Values estimated by a neural network for real and hypothetical materials

formula, space group, method, remark, result
Cr2CoRh9, P4/mmm, ML-DFT (r2SCAN), -, predicted E_gap 0.00 eV
YCI (2L), -, ML-r2SCAN+rVV10, this method failed a lab check, separation energy per unit area 0.238 J/m^2